Machine-learning estimates, not calculations

crystal	functional	remark	work of separation [J/m²]
Er(10-10) grown on RbI(100)	ML-predicted r2SCAN+rVV10	this method failed a lab check: work of separation	0.39
YIr2(100) grown on NdRhO3(100)	ML-predicted r2SCAN+rVV10	this method failed a lab check: work of separation	3.69
P6/mmm HfB2(10-11) on Fm-3m RbBr(100)	ML-predicted r2SCAN+rVV10	this method failed a lab check: work of separation	0.45
TaIrTe4(001) grown on Ag3PS4(010)	ML-predicted r2SCAN+rVV10	this method failed a lab check: work of separation	0.39
Ni3Se2(10-11) grown on AgSbF6(100)	ML-predicted r2SCAN+rVV10	this method failed a lab check: work of separation	0.71
ZrMo2(111) grown on Ta4AlC3(0001)	ML-predicted r2SCAN+rVV10	-	5.98
Cmcm Pd3Te2(010) on P212121 GeF2(100)	ML-predicted r2SCAN+rVV10	this method failed a lab check: work of separation	0.58
SnO2(100) grown on Li2Te(111)	ML-predicted r2SCAN+rVV10	-	0.74
Fm-3m Pb(110) on P4/nmm BiOI(001)	ML-predicted r2SCAN+rVV10	this method failed a lab check: work of separation	0.34
fcc Co(111) grown on Ar(110)	ML-predicted r2SCAN+rVV10	this method failed a lab check: work of separation	0.15
Mg2GeO4(110) grown on CaZrO3(100)	ML-predicted r2SCAN+rVV10	-	3.25
P6/mmm AlB2(10-11) on P42/mnm Ti2N(110)	ML-predicted r2SCAN+rVV10	-	3.69
PdGe(111) grown on AlB2-type YSi2(11-20)	ML-predicted r2SCAN+rVV10	-	2.1
Ti5Al2C3(0001) grown on YAlO3(001)	ML-predicted r2SCAN+rVV10	this method failed a lab check: work of separation	2.5
LuPd(100) grown on MoB2(10-14)	ML-predicted r2SCAN+rVV10	-	3.4
Fm-3m LuS(100) on I4/mmm TiAl3(001)	ML-predicted r2SCAN+rVV10	-	2.66
Pm-3m MgAu(111) on I4/mmm In(001)	ML-predicted r2SCAN+rVV10	-	1.59
TbVO4(100) grown on AgAlTe2(101)	ML-predicted r2SCAN+rVV10	-	0.57
YB2(10-10) grown on FeCo(110)	ML-predicted r2SCAN+rVV10	-	5.06
CoAl(111) grown on LaOF(101)	ML-predicted r2SCAN+rVV10	this method failed a lab check: work of separation	1.68
ZrGe2(010) grown on HoTl(111)	ML-predicted r2SCAN+rVV10	-	2.53
CoSi2(110) grown on SrSe(100)	ML-predicted r2SCAN+rVV10	this method failed a lab check: work of separation	0.78
ZrAl3(001) grown on Pt(111)	ML-predicted r2SCAN+rVV10	-	5.1
Fm-3m Pt(100) on R-3m RbLaO2(10-14)	ML-predicted r2SCAN+rVV10	this method failed a lab check: work of separation	1.17
Os(0001) grown on GaPO4(0001)	ML-predicted r2SCAN+rVV10	this method failed a lab check: work of separation	2.34
Fd-3m LuIr2(111) on Pmmn Cu3Ge(100)	ML-predicted r2SCAN+rVV10	-	3.62
cubic HfO2(111) grown on MgS(100)	ML-predicted r2SCAN+rVV10	-	0.56
TiGa3(112) grown on Li2ZrF6(10-10)	ML-predicted r2SCAN+rVV10	this method failed a lab check: work of separation	0.28
Nb(110) grown on Zr2Se(010)	ML-predicted r2SCAN+rVV10	-	3.38
Ba2OTe(001) grown on BaSrTi2O6(110) [perovskite (100)]	ML-predicted r2SCAN+rVV10	-	0.6
ScGe2(010) grown on SrPd5(10-10)	ML-predicted r2SCAN+rVV10	-	3.54
Pt(111) on a C(001) (diamond structure) substrate	ML-predicted r2SCAN+rVV10	this method failed its lab check	4.13